Output of a DFT surrogate for known or invented materials (not calculations).

Crystal  Symmetry  Case  Theory  Remark  Result
Al0.1875Ga0.8125Sb/In0.4375Ga0.5625As0.3125Sb0.6875 on InP0.9375Sb0.0625(110)  -  -  ML-HSE06+SOC  this method failed a lab check  electron barrier from the first layer into the second -0.35 eV
amorphous SiO2/HfO2 with an oxide layer of 50% Nb and 50% Sn  -  -  ML-r²SCAN  a learned potential made the glass; this method failed a lab check; the HfO2 is largely crystalline  threshold shift -0.159 V
SrSnN2  P1  -  ML-r²SCAN  -  static permittivity 15.5
Rb2ThTe3  C2/m  -  ML-r²SCAN+rVV10  -  hole mass 1.99 m_e
BaBeTh2N4  Cmcm  -  ML-HSE06  -  predicted band gap 1.90 eV
melt-quenched amorphous Ga0.54Te0.22Se0.24  -  -  an ML model of a learned potential  -  density 4.83 g/cm³
MgMn9Mo2P12O47  P-1  -  ML-HSE06, on the structure from r²SCAN+U  -  electronic permittivity in HSE06 3.28
Sc2ZrRe3Cu2  R-3m  -  ML-r²SCAN  -  energy of formation -0.20 eV per atom
Al2O3  R-3c  palladium dopant on an aluminum site (Pd_{Al})  ML-r²SCAN  further charges may be stable  transition level above valence band (+1/0) 2.88 eV
KBaBiO3  Cmcm  -  ML-r²SCAN  -  hole mass 2.37 m_e
NaScSe2  R-3m  -  ML-r²SCAN+rVV10  -  bulk modulus 49.3 GPa
NaInSe2  R-3m  -  ML-r²SCAN+rVV10  -  shear modulus 27.4 GPa
Ga3Sn9Pt5Rh  C2/m  Ga migration by the vacancy mechanism, path: the easiest  ML-r²SCAN+rVV10 on a learned potential's paths  -  migration barrier 1.63 eV
ruthenium containing dissolved hydrogen at 750 kelvin  -  -  ML-r²SCAN  -  free energy of segregation to grain boundaries -0.49 eV
Cs4AgI3  Im-3m  neutral I vacancy, I-rich  ML-r²SCANh  -  defect formation energy 3.77 eV
Si3V2Pd6  R-3m  -  ML-HSE06  -  predicted band gap 0.00 eV